Note: every value here is a machine-learned estimate of the named method's result; none was calculated or measured. Some random noise has been added.

The ML-DFT-r2SCAN functional places the interfacial work of separation (both surfaces relaxed, impurity retained by the one that binds it more strongly) for the Cd(0001)/matlockite-structured LaOBr(001) boundary decorated with S at a coverage of 0.88 ML (remark: not checked against measurements) at 0.17 J m⁻².
The interfacial segregation energy obtained with ML-DFT-r2SCAN for the WGe₂ (MoSi2 type)/Si(111) interface with one Ag atom in an interstitial position (remark: an idealized interface) is -1.2 eV.
For rhenium diboride-structured ReB₂(101̄0) covered first with 9.3 atoms of H per square nanometre and then with Ir(111) (remark: not checked against measurements), the ML-DFT-r2SCAN film-substrate work of separation (including relaxation, with the impurity remaining on the surface where it is more stable) is about 2.20 J m⁻².
Here the E<sub>b</sub> for neutral pair from neutral constituents (positive if bound) for the Ti-Co pair (Ti<sub>i</sub>–Co<sub>i</sub>) in cubic BN (F-43m) is given by ML-DFT-HSE06 as 3.84 eV.
With ML-DFT-r2SCAN, the relaxed adhesion energy (work per area to split the interface, minimized over which surface keeps the impurity) for a layer of Au(111) on a substrate of lithium niobate-structured LiTaO₃(101̄0) with P at 9.9 atoms per nm² sandwiched between them (remark: not checked against measurements) is 0.3 J m⁻².
